Within ML-r2SCAN+rVV10, double-layer Mn2SbS2 (remark: this method failed a lab check) is found to have a work of adhesion of 0.458 J/m2.

bilayer Nb3SiTe6 was studied in ML-r2SCAN+rVV10 (remark: this method failed a lab check), where its work of adhesion equals 0.360 J/m2.

double-layer InGeSe3 was studied in ML-r2SCAN+rVV10 (remark: this method failed a lab check), where its work of adhesion equals 0.256 J/m2.

bilayer GeTeSe was studied in ML-r2SCAN+rVV10 (remark: this method failed a lab check), where its work of adhesion equals 0.286 J/m2.

double-layer NbSe2I2 was studied in ML-r2SCAN+rVV10 (remark: this method failed a lab check), where its work of adhesion equals 0.232 J/m2.

Within ML-r2SCAN+rVV10, bilayer ThTe2 (remark: this method failed a lab check) is found to have a work of adhesion of 0.255 J/m2.

Within ML-r2SCAN+rVV10, double-layer NaW2O2Br6 (remark: this method failed a lab check) is found to have a work of adhesion of 0.242 J/m2.

Within ML-r2SCAN+rVV10, double-layer YCuN2S6 (remark: this method failed a lab check) is found to have a work of adhesion of 0.239 J/m2.

double-layer ZrTeSe4 was studied in ML-r2SCAN+rVV10 (remark: this method failed a lab check), where its work of adhesion equals 0.274 J/m2.

double-layer NiTe was studied in ML-r2SCAN+rVV10 (remark: this method failed a lab check), where its work of adhesion equals 0.607 J/m2.

double-layer CaTe was studied in ML-r2SCAN+rVV10 (remark: this method failed a lab check), where its work of adhesion equals 0.282 J/m2.

double-layer VPdTe5 was studied in ML-r2SCAN+rVV10 (remark: this method failed a lab check), where its work of adhesion equals 0.394 J/m2.

double-layer WCu2Te4 was studied in ML-r2SCAN+rVV10 (remark: this method failed a lab check), where its work of adhesion equals 0.338 J/m2.

double-layer TiGeTe was studied in ML-r2SCAN+rVV10 (remark: this method failed a lab check), where its work of adhesion equals 0.462 J/m2.

Within ML-r2SCAN+rVV10, bilayer Sb2Se2O (remark: this method failed a lab check) is found to have a work of adhesion of 0.327 J/m2.

Within ML-r2SCAN+rVV10, double-layer InTe (remark: this method failed a lab check) is found to have a work of adhesion of 0.229 J/m2.

Within ML-r2SCAN+rVV10, double-layer V2NbTe4 (remark: this method failed a lab check) is found to have a work of adhesion of 0.358 J/m2.

Within ML-r2SCAN+rVV10, bilayer AgGaTe2Se6 (remark: this method failed a lab check) is found to have a work of adhesion of 0.331 J/m2.

Within ML-r2SCAN+rVV10, double-layer TaAl2Te2 (remark: this method failed a lab check) is found to have a work of adhesion of 0.314 J/m2.

Within ML-r2SCAN+rVV10, double-layer Hf5As2Te4 (remark: this method failed a lab check) is found to have a work of adhesion of 0.381 J/m2.

double-layer GeB2As6 was studied in ML-r2SCAN+rVV10 (remark: this method failed a lab check), where its work of adhesion equals 0.345 J/m2.

Within ML-r2SCAN+rVV10, double-layer CaB2N2H10 (remark: this method failed a lab check) is found to have a work of adhesion of 0.277 J/m2.

double-layer MnPS3 was studied in ML-r2SCAN+rVV10 (remark: this method failed a lab check), where its work of adhesion equals 0.247 J/m2.

Within ML-r2SCAN+rVV10, double-layer CoPSe3 (remark: this method failed a lab check) is found to have a work of adhesion of 0.296 J/m2.

double-layer MnCl2 was studied in ML-r2SCAN+rVV10 (remark: this method failed a lab check), where its work of adhesion equals 0.188 J/m2.

Within ML-r2SCAN+rVV10, double-layer HfGeTe4 (remark: this method failed a lab check) is found to have a work of adhesion of 0.345 J/m2.

double-layer CrAgP2Se6 was studied in ML-r2SCAN+rVV10 (remark: this method failed a lab check), where its work of adhesion equals 0.262 J/m2.

Within ML-r2SCAN+rVV10, double-layer SiCr2Te4 (remark: this method failed a lab check) is found to have a work of adhesion of 0.325 J/m2.

Within ML-r2SCAN+rVV10, double-layer BiClO3 (remark: this method failed a lab check) is found to have a work of adhesion of 0.412 J/m2.

double-layer MgGa2Se4 was studied in ML-r2SCAN+rVV10 (remark: this method failed a lab check), where its work of adhesion equals 0.246 J/m2.

Within ML-r2SCAN+rVV10, double-layer Zr2PTe2 (remark: this method failed a lab check) is found to have a work of adhesion of 0.361 J/m2.

Within ML-r2SCAN+rVV10, bilayer V2PtSe6 (remark: this method failed a lab check) is found to have a work of adhesion of 0.368 J/m2.